ML estimates for known or invented materials (not simulated directly):

formula; space group; method; absorption of a small sphere in water (400 to 700 nm) [μm²/μm³]
tantalum copper silicide Ta4CuSi3; Pmm2, No. 25; ML-r2SCAN; 12.9
ZnO2Al2; Ibam, No. 72; ML-r2SCAN; 23.6
Co4Ru5Zn intermetallic; P4/mmm, No. 123; ML-r2SCAN; 8.70
Th6AsP3Se2; C2/m; ML-r2SCAN; 11.7
Cu5Ga4Zn; R-3m; ML-r2SCAN; 11.5
CrNi6Rh intermetallic; I4/mmm, No. 139; ML-r2SCAN; 11.1
ScHfIrCu intermetallic; F-43m, No. 216; ML-r2SCAN; 19.8
Ca3YMo12Rh4; C2; ML-r2SCAN; 10.5
strontium beryllium tin carbide Sr2Be10Sn8C; Imma, No. 74; ML-r2SCAN; 10.7
LaAu6In4 intermetallic; P-6m2, No. 187; ML-r2SCAN; 17.1
Zr2RuPt5 intermetallic; Pbam, No. 55; ML-r2SCAN; 6.98
Pd2IrV3 intermetallic; P63/mmc, No. 194; ML-r2SCAN; 10.0
CoBeP; Pnma; ML-r2SCAN; 14.5
rhodium zinc copper germanide RhZnCuGe; F-43m, No. 216; ML-r2SCAN; 20.6
La3Y2Mg3Ga4Si6Ge3; I-4m2, No. 119; ML-r2SCAN; 13.1
Sn6Bi5As4Pd2Pt27; P4/mmm, No. 123; ML-r2SCAN; 12.5